Predictions of a model fitted to DFT for real and hypothetical materials.

ML-r²SCAN predicts that a film of ScRu on SiGe(001) has an interface energy of -0.54 J/m².
ML-r²SCAN gives a film of PdBi2 on AlGaN2(10-10) an interface energy of 1.95 J/m².